Compound & Theory & Remark & W_sep [J m-2] \\
\hline
trigonal SrZn2P2 (10-11)/orthorhombic Ca2Ge (001) & ML-r²SCAN+rVV10 & this method failed a lab check & 1.0 \\
cubic LaMg3 (110)/hexagonal Al5C3N (0001) & ML-r²SCAN+rVV10 & this method failed a lab check & 0.9 \\
P63/mmc GaSe(0001) on 4H SiC(11-20) & ML-r²SCAN+rVV10 & this method failed a lab check & 0.4 \\
I41md TaP(101) on C2/m Y2Si2O7(110) & ML-r²SCAN+rVV10 & this method failed a lab check & 1.2 \\